Rough figures, taken from calculations and perturbed at random

The nearest-neighbour configuration of substitutional Si on the Ga site and the H_i defect in wurtzite GaN was studied in approximate HSE06, where its transition level below conduction band (+2/0) equals 0.58 eV.

Within approximate HSE06, Ag on Zn's site next to Cl on O's site in wurtzite ZnO is found to have a ε(+1/0) measured down from the conduction band edge of 1.98 eV.

The 1NN complex of Si on the Al sublattice with O at an interstitial site in alpha-Al2O3 was studied in approximate HSE06, where its transition level below conduction band (+2/+1) equals 6.63 eV.